# Estimates from a network trained on simulations for materials that may not exist (not calculations)

ML-r²SCAN with HSE06 band edges run on rhombohedral indium gallium zinc oxide (R3m, No. 160), zirconium at the indium position (remark: further charges may be stable) finished: ε(+/0) − E_v = 2.99 eV